Machine-learning estimates for possibly hypothetical materials.

crystalline PtLa deposited on a-Al₂O₃
functional: ML-r2SCAN meta-GGA
remark: a learned potential made the glass
unrelaxed work of separation: 2.68 J/m²

Cr₃Hf deposited on a-Al₂O₃, interfacial oxygen 2 nm⁻²
functional: ML-r2SCAN meta-GGA
remark: a learned potential made the glass
unrelaxed work of separation: 2.94 J/m²

V₃Sc deposited on a-ZrO₂
functional: ML-r2SCAN meta-GGA
remark: a learned potential made the glass
unrelaxed work of separation: 4.43 J/m²

AuCu deposited on a-HfO₂
functional: ML-r2SCAN meta-GGA
remark: a learned potential made the glass
unrelaxed work of separation: 0.93 J/m²

Al₃Hf deposited on a-SiO₂
functional: ML-r2SCAN meta-GGA
remark: a learned potential made the glass
unrelaxed work of separation: 0.83 J/m²

Ta₃Al deposited on a-Al₂O₃, interfacial oxygen 4.5 nm⁻²
functional: ML-r2SCAN meta-GGA
remark: a learned potential made the glass
unrelaxed work of separation: 2.38 J/m²

AlTi on amorphous HfO2 with 4.5 O/nm² between them
functional: ML-r2SCAN meta-GGA
remark: a learned potential made the glass
unrelaxed work of separation: 3.16 J/m²

crystalline CuMo deposited on a-Al₂O₃, interfacial oxygen 4.5 nm⁻²
functional: ML-r2SCAN meta-GGA
remark: a learned potential made the glass
unrelaxed work of separation: 2.12 J/m²

Tc₃C deposited on a-HfSiO₄
functional: ML-r2SCAN meta-GGA
remark: a learned potential made the glass
unrelaxed work of separation: 1.34 J/m²

OsTi deposited on a-HfSiO₄
functional: ML-r2SCAN meta-GGA
remark: a learned potential made the glass
unrelaxed work of separation: 2.44 J/m²

W₃Al deposited on a-ZrO₂, interfacial oxygen 7 nm⁻²
functional: ML-r2SCAN meta-GGA
remark: a learned potential made the glass
unrelaxed work of separation: 3.06 J/m²

crystalline IrNi on amorphous Al2O3
functional: ML-r2SCAN meta-GGA
remark: a learned potential made the glass
unrelaxed work of separation: 1.35 J/m²

crystalline NiTaC₂ deposited on a-ZrO₂
functional: ML-r2SCAN meta-GGA
remark: a learned potential made the glass
unrelaxed work of separation: 1.96 J/m²

ZnCa on amorphous Al2O3
functional: ML-r2SCAN meta-GGA
remark: a learned potential made the glass
unrelaxed work of separation: 2.40 J/m²

Tl₃Pt deposited on a-HfO₂
functional: ML-r2SCAN meta-GGA
remark: a learned potential made the glass
unrelaxed work of separation: 0.33 J/m²

crystalline Ti₃TaC₄ deposited on a-SiO₂
functional: ML-r2SCAN meta-GGA
remark: a learned potential made the glass
unrelaxed work of separation: 0.73 J/m²